Surrogate-model predictions for materials that may not exist (not simulated directly).

Y4Mn12Ni3BiRu4 (F222)
functional: ML-r²SCAN
ratio of absorption cross-section to particle volume for a small sphere suspended in water at wavelengths of 400 to 700 nm: 13 μm²/μm³

Al2Ag4MgSr (R-3m)
functional: ML-r²SCAN
ratio of absorption cross-section to particle volume for a small sphere suspended in water at wavelengths of 400 to 700 nm: 24 μm²/μm³